Compound & Functional & Remark & Density [g cm⁻³] \\
\hline
amorphous Se-P (3 at.% P, balance Se) & ML-r2SCAN+rVV10 & a learned potential made the glass & 4.12 \\
amorphous Ni-N (12 at.% N, balance Ni) & ML-DFT (r2SCAN) & a learned potential made the glass & 8.48 \\
amorphous Al-Ca-B-O (cation ratio Al:Ca:B = 43:35:22) & ML-r2SCAN+rVV10 & a learned potential made the glass & 2.79 \\
amorphous Te49B41Mo10 oxide & ML-r2SCAN+rVV10 & a learned potential made the glass & 4.56 \\
amorphous Si-La-O (cation ratio Si:La = 79:21) & ML-r2SCAN+rVV10 & a learned potential made the glass & 3.23 \\
amorphous Ta-Mg-O (cation ratio Ta:Mg = 95:5) & ML-r2SCAN+rVV10 & a learned potential made the glass & 7.42 \\
amorphous S-Se-As (42 at.% Se and 4 at.% As, balance S) & ML-r2SCAN+rVV10 & a learned potential made the glass & 3.04 \\
amorphous Zr$_{30.2}$Y$_{6.5}$Hf$_{4.1}$O$_{20.7}$N$_{38.5}$ & ML-r2SCAN+rVV10 & a learned potential made the glass & 5.92 \\